Estimates, from a fitted model

Columns: ML-estimated enthalpy of formation [eV atom⁻¹]; ML-estimated Youngs modulus [GPa]; ML-estimated thermal conductivity k [W/(cm K)]; ML-estimated Debye characteristic temperature [K]
K₄Si₅O₁₂ is -2.9 68 0.024 451
Al₂Ge [#225] is -0.04 73 0.48 344
IrSe is -0.17 140 0.19 232
gallium(I) iodide is -0.43 28 0.011 155
Si₂NiO₅ is -2.6 180 0.064 668
MnMoSe4 is -0.60 46 0.051 196
Ca₂MnGe₂O₇ is -2.5 68 0.023 369
CsC is -0.02 15 0.015 123